Crystal & Symmetry & Method & ω$_p$ [eV] \\
\hline
intermetallic Ga$_2$SnIr$_{24}$ & I4/mmm, no. 139 & ML-r²SCAN & 4.39 \\
Ir2Pd4AuSb & R-3m & ML-r²SCAN & 4.22 \\
intermetallic CaLa$_3$ZnIr$_5$ & P1, no. 1 & ML-r²SCAN & 2.35 \\
intermetallic NaLa$_2$Y & R$\bar{3}$m, no. 166 & ML-r²SCAN & 2.22 \\
YGaFe2Te4 & Fmm2 & ML-r2SCAN+rVV10 & 0.76 \\
intermetallic Mn$_2$Ga$_7$Sn$_4$Pd$_{24}$ & Fmm2, no. 42 & ML-r²SCAN & 3.60 \\
intermetallic Ba$_2$CaRe$_4$Mn$_3$ & P$\bar{4}$m2, no. 115 & ML-r2SCAN+rVV10 & 2.31 \\
Zr6GaSb2 & P-62m & ML-r²SCAN & 2.03 \\
Zn4Ga7Al & C2/m & ML-r²SCAN & 8.36 \\
Gd3Pd & Pnma & ML-r²SCAN & 1.79 \\
Zr$_{11}$Ti$_2$ReC$_{11}$ (zirconium titanium rhenium carbide) & Immm, no. 71 & ML-r²SCAN & 2.78 \\
WPd12Ga3 & P4/mmm & ML-r²SCAN & 2.72 \\
intermetallic Li$_2$Sc$_3$Pt$_3$ & P6$_3$/mcm, no. 193 & ML-r²SCAN & 2.83 \\
CoMnN$_2$ (cobalt manganese nitride) & R3m, no. 160 & ML-r²SCAN & 2.57 \\
intermetallic HfMn$_4$Nb$_3$In$_9$ & I4/mmm, no. 139 & ML-r²SCAN & 2.73 \\
Ho$_4$GaS$_3$ (holmium gallium sulfide) & Pm$\bar{3}$m, no. 221 & ML-r2SCAN+rVV10 & 3.70 \\